Machine-learning estimates, not calculations

| compound | theory | remark | result |
|---|---|---|---|
| Pnma lanthanum lutetium oxide (100) deposited on Pnma calcium stannate (010) | surrogate r2SCAN+rVV10 | - | interface separation energy 1.65 J m⁻² |
| F4̄3m gallium phosphide (110) deposited on R3̄m cesium oxide (101̄4) | surrogate r2SCAN+rVV10 | - | interface separation energy 0.47 J m⁻² |
| I-4 Zr3Te(110) on Pm-3m ScPt3(110) | surrogate r2SCAN+rVV10 | - | interface separation energy 5.81 J m⁻² |
| CuZn(110) on TaC(001) (rock salt structure) | surrogate r2SCAN+rVV10 | this method has passed no lab check, and failed one on pairs that react | work of interfacial separation per unit area 2.03 J m⁻² |
| P4/mbm V3B2(201) on Fm-3m Rb2Se(110) | surrogate r2SCAN+rVV10 | this method failed a lab check: work of separation | interface separation energy 1.03 J m⁻² |
| I4mm BST50(100) [perovskite (110)] deposited on Cmc2₁ bismuth metasilicate (110) | surrogate r2SCAN+rVV10 | - | interface separation energy 1.15 J m⁻² |
| P4̄2₁c Pd₄Se(001) deposited on Fd3̄m calcium pyrotantalate (100) | surrogate r2SCAN+rVV10 | this method failed a lab check: work of separation | interface separation energy 1.22 J m⁻² |
| I4/mmm titanium trialuminide (101) deposited on C2/m cobalt monogermanide (110) | surrogate r2SCAN+rVV10 | - | interface separation energy 3.75 J m⁻² |
| R-3m Ba3Nb2O8(0001) on R-3c InF3(0001) | surrogate r2SCAN+rVV10 | - | interface separation energy 0.56 J m⁻² |
| Fd3̄m YPt₂(100) deposited on P3̄m1 Sb₂Te(0001) | surrogate r2SCAN+rVV10 | - | interface separation energy 1.72 J m⁻² |
| Pmn21 TaIrTe4(001) on Cmcm YGe(010) | surrogate r2SCAN+rVV10 | - | interface separation energy 1.15 J m⁻² |
| P2/c indium niobate (110) deposited on Pm3̄m thallium chloride (110) | surrogate r2SCAN+rVV10 | - | interface separation energy 0.85 J m⁻² |
| Fm3̄m yttrium monoselenide (100) deposited on Fm3̄m barium sulfide (100) | surrogate r2SCAN+rVV10 | this method failed a lab check: work of separation | interface separation energy 0.42 J m⁻² |
| P4/nmm lead fluorobromide (001) deposited on R3̄m thallium bismuth sulfide (0001) | surrogate r2SCAN+rVV10 | - | interface separation energy 0.22 J m⁻² |
| P4/nmm bismuth oxybromide (001) deposited on P3̄m1 AgScSe₂(101̄2) | surrogate r2SCAN+rVV10 | - | interface separation energy 0.35 J m⁻² |
| P6₄22 tantalum disilicide (101̄0) deposited on P3̄m1 discandium carbide (011̄1) | surrogate r2SCAN+rVV10 | - | interface separation energy 3.09 J m⁻² |
| Fm-3m Al(100) on P63/mmc Ta4AlC3(0001) | surrogate r2SCAN+rVV10 | - | interface separation energy 4.11 J m⁻² |
| titanium aluminide (101) on a tungsten dioxide (100) (tugarinovite structure) substrate | surrogate r2SCAN+rVV10 | this method has passed no lab check, and failed one on pairs that react | work of interfacial separation per unit area 2.48 J m⁻² |
| P6/mmm MgB2(0001) on P63/mcm Y5Ge3(0001) | surrogate r2SCAN+rVV10 | - | interface separation energy 3.74 J m⁻² |
| Fm-3m PrH2(111) on R-3m RbTbSe2(10-14) | surrogate r2SCAN+rVV10 | this method failed a lab check: work of separation | interface separation energy 0.7 J m⁻² |
| Cmcm scandium monogermanide (111) deposited on Fd3̄m TiW(110) [bcc (110)] | surrogate r2SCAN+rVV10 | - | interface separation energy 3.56 J m⁻² |
| I4/mmm hafnium dihydride (112) deposited on Im3̄m chromium(110) | surrogate r2SCAN+rVV10 | - | interface separation energy 2.84 J m⁻² |
| magnesium(0001) on a TaN-ended ditantalum nitride (1̄21̄1) (ε-Fe2N structure) substrate | surrogate r2SCAN+rVV10 | this method has passed no lab check, and failed one on pairs that react | work of interfacial separation per unit area 2.54 J m⁻² |
| P6/mmm HfB2(10-11) on R-3m KErTe2(11-20) | surrogate r2SCAN+rVV10 | this method failed a lab check: work of separation | interface separation energy 1.14 J m⁻² |